{"formula": "PtCoTi", "sg": "Pmmn", "case": "(001) surface plane", "xc": "an ML model of the study of adsorption in HSE06 (starting from r²SCAN's structures)", "adsorption energy of H by HSE06 [eV]": -0.6}
{"formula": "Sn5In8Zn24Li8Sb35", "sg": "C2221", "case": "(101) surface plane", "xc": "ML-RPBE", "adsorption energy of C by RPBE [eV]": 3.7}
{"formula": "Y8AlAg2PtAu4", "sg": "R-3m", "case": "(10-17) surface", "xc": "an ML model of the study of adsorption in HSE06+D4 (starting from r²SCAN's structures)", "adsorption energy of S by HSE06+D4 [eV]": -3.3}
{"formula": "Ca8Pd2Sn", "sg": "C2/m", "case": "(001) surface", "xc": "ML-RPBE", "adsorption energy of N by RPBE [eV]": -0.9}
{"formula": "Rh2CoGa2ScZr", "sg": "F-43m", "case": "(111) surface plane", "xc": "an ML model of the study of adsorption in HSE06+D4 (starting from r²SCAN's structures)", "adsorption energy of H by HSE06+D4 [eV]": -0.9}
{"formula": "Zr12TiSn3O32", "sg": "I-43m", "case": "(100) surface", "xc": "an ML model of the study of adsorption in HSE06+D4 (starting from r²SCAN's structures)", "adsorption energy of OH by HSE06+D4 [eV]": 1.0}
{"formula": "Cu3Ga5Mg10Hf6", "sg": "R3m", "case": "(11-20) surface plane", "xc": "an ML model of the study of adsorption in HSE06 (starting from r²SCAN's structures)", "adsorption energy of H by HSE06 [eV]": -1.0}
{"formula": "Al5IrHf", "sg": "P4/mmm", "case": "(112) surface plane", "xc": "an ML model of the study of adsorption in HSE06+D4 (starting from r²SCAN's structures)", "adsorption energy of H by HSE06+D4 [eV]": -1.0}
{"formula": "Cr3N5", "sg": "Cmmm", "case": "(221) surface plane", "xc": "ML-RPBE", "adsorption energy of CH3 by RPBE [eV]": 0.5}
{"formula": "ScHfZn6", "sg": "Amm2", "case": "(120) surface", "xc": "an ML model of the study of adsorption in HSE06 (starting from r²SCAN's structures)", "adsorption energy of NH3 by HSE06 [eV]": -1.2}
{"formula": "Ga4Cu4Gd3", "sg": "Immm", "case": "(010) surface plane", "xc": "ML-r2SCAN meta-GGA", "adsorption energy of N by r2SCAN [eV]": -1.6}
{"formula": "Pd5MnMg2B2", "sg": "P4/mbm", "case": "(100) surface plane", "xc": "ML-RPBE", "adsorption energy of O by RPBE [eV]": -0.8}
{"formula": "Zn11AlMn2Mg2Si", "sg": "Fm-3m", "case": "(110) surface plane", "xc": "an ML model of the study of adsorption in HSE06+D4 (starting from r²SCAN's structures)", "adsorption energy of HCOO by HSE06+D4 [eV]": -2.7}
{"formula": "AuRh4Ti3", "sg": "P4/mmm", "case": "(001) surface plane", "xc": "ML-r2SCAN meta-GGA", "adsorption energy of F by r2SCAN [eV]": -0.3}
{"formula": "Rh8Cu3Zn4Al5", "sg": "P-1", "case": "(112) surface plane", "xc": "ML-RPBE", "adsorption energy of N by RPBE [eV]": 0.3}
{"formula": "CoFe3YB", "sg": "P6/mmm", "case": "(20-21) surface plane", "xc": "ML-r2SCAN meta-GGA", "adsorption energy of OH by r2SCAN [eV]": -2.0}
{"formula": "GaRh2Sr2", "sg": "Immm", "case": "(010) surface plane", "xc": "ML-RPBE", "adsorption energy of C by RPBE [eV]": 2.5}
{"formula": "ScSrSb", "sg": "P4/nmm", "case": "(001) surface plane", "xc": "an ML model of the study of adsorption in HSE06+D4 (starting from r²SCAN's structures)", "adsorption energy of H by HSE06+D4 [eV]": -0.4}
{"formula": "Ni3Hf2Si5", "sg": "Ibam", "case": "(010) surface plane", "xc": "ML-RPBE", "adsorption energy of N by RPBE [eV]": -0.5}
{"formula": "Ga2Ir6B", "sg": "Fm-3m", "case": "(331) surface plane", "xc": "an ML model of the study of adsorption in HSE06 (starting from r²SCAN's structures)", "adsorption energy of N by HSE06 [eV]": -0.4}
{"formula": "Th3P5Se", "sg": "C2/m", "case": "(601) surface plane", "xc": "ML-RPBE", "adsorption energy of O by RPBE [eV]": -1.0}
{"formula": "Ca6Tc2Sn9Pd12W8", "sg": "I-4m2", "case": "(001) surface", "xc": "ML-RPBE", "adsorption energy of COOH by RPBE [eV]": -1.1}
{"formula": "NbZnN", "sg": "Pmm2", "case": "(110) surface plane", "xc": "ML-RPBE", "adsorption energy of O by RPBE [eV]": -1.6}
{"formula": "cobalt metal", "sg": "P63/mmc", "case": "(10-10) surface plane", "xc": "ML-RPBE", "adsorption energy of O by RPBE [eV]": 0.0}
{"formula": "MoCoAs", "sg": "Pnma", "case": "(101) surface", "xc": "ML-RPBE", "adsorption energy of S by RPBE [eV]": -2.0}
{"formula": "Cu3SbSe4", "sg": "I-42m", "case": "(102) surface plane", "xc": "ML-RPBE", "adsorption energy of H by RPBE [eV]": -0.2}
{"formula": "TmTa2Fe9", "sg": "R-3m", "case": "(10-14) surface", "xc": "ML-r2SCAN meta-GGA", "adsorption energy of F by r2SCAN [eV]": -2.4}
{"formula": "In3Zn2Ba8", "sg": "Immm", "case": "(001) surface plane", "xc": "ML-r2SCAN meta-GGA", "adsorption energy of Cl by r2SCAN [eV]": -3.1}
{"formula": "Mg2SiGeN4", "sg": "Pmn21", "case": "(010) surface plane", "xc": "an ML model of the study of adsorption in HSE06+D4 (starting from r²SCAN+rVV10's structures)", "adsorption energy of S by HSE06+D4 [eV]": -0.5}
{"formula": "AlCoHo", "sg": "P-62m", "case": "(11-21) surface plane", "xc": "ML-r2SCAN meta-GGA", "adsorption energy of F by r2SCAN [eV]": -2.6}
{"formula": "titanium monosilicide", "sg": "Cmcm", "case": "(111) surface plane", "xc": "ML-r2SCAN meta-GGA", "adsorption energy of H by r2SCAN [eV]": -0.2}
{"formula": "Al5Pd4La2", "sg": "Fmmm", "case": "(133) surface plane", "xc": "an ML model of the study of adsorption in HSE06 (starting from r²SCAN's structures)", "adsorption energy of S by HSE06 [eV]": -2.7}